Pr2MgO4 (space group I4/mmm, No. 139), Ru interstitial defect
functional: an ML model of the study of a defect (r2SCAN, against HSE06's band edges)
remark: further charges may be stable
defect formation energy E_f (E_F at midgap, most favorable chemical potentials): 3.92 eV

Cu2Al2Se3S (space group C2, No. 5), N-on-Se substitution, in the growth environment that most promotes this defect
functional: ML-r2SCAN with HSE06 band edges
remark: further charges may be stable
E_form (E_F at midgap): 1.55 eV

ZnSnO3 (space group R-3, No. 148), antisite Zn on the Sn sublattice, in the growth environment that most promotes this defect
functional: ML-r2SCAN with HSE06 band edges
remark: further charges may be stable
E_form (E_F at midgap): 2.89 eV

Tl3AuSe2 (space group I4132, No. 214), antisite Au on the Tl sublattice, in the growth environment that most promotes this defect
functional: ML-r2SCAN with HSE06 band edges
remark: further charges may be stable
E_form (E_F at midgap): 0.60 eV